Estimates, from a fitted model

For each compound: ML-estimated electron effective mass [m0]; ML-estimated dielectric constant
CaCSeS2: 1.16 9.4
Cd1.15In1.66Y0.04Sn0.15O4 [Fd-3m]: 0.229 12.5
HZr2P3O12: 3.94 9.0
LaAl2Se3: 0.89 14.6
Ti1.007S1.92Se0.08: 0.58 94
Cd3N2: 0.0484 18.9
KBr0.23Cl0.77: 0.474 4.82
SmGeCdGaSb4: 0.123 23.9
Pb0.86Dy0.14Te: 0.094 185
Sn0.96Ce0.04Te: 0.103 165
KNaSO2: 0.97 7.0
Sc4C2.85Ge0.15: 0.397 41.3
In2O: 0.167 30.4
Tl3Cr3Sb4Se15: 0.68 34.3
Ca4V4GeO16: 5.1 10.9
InAsS4: 0.73 9.8
Cd1.45In1.1V0.027Sn0.423O4: 0.200 16.5
YAgS2: 0.74 14.1
SbTeBr: 0.266 51
Li5GeP3: 0.411 12.3
Cu0.18Hf0.97P0.03Se2 [P-3m1, No. 164]: 0.60 21.4
In6Ga5As11: 0.0331 14.2
K3ScCl6: 10.9 6.4
KAs5Se8: 0.61 21.0
K2ZnIn2Se5: 0.238 9.7
TlIn5S8: 0.494 22.2
Rb2H8SiTe2Hg3: 0.353 10.3
CrSbS4: 1.19 26.5
LiSe: 0.440 11.8
KDy2Br7: 1.59 7.4
Rb6EuAg4Sn3As8: 0.179 13.9
LaSeBr: 1.20 14.4